Machine-learning estimates.

NiOsSb4 (P2/m), (10-1) surface by an ML model of the study of adsorption in HSE06 (starting from r2SCAN's structures) → adsorption energy of S by HSE06 -0.42 eV
AlGeSiP (Cc) by ML-r2SCAN+rVV10 → static permittivity 11.9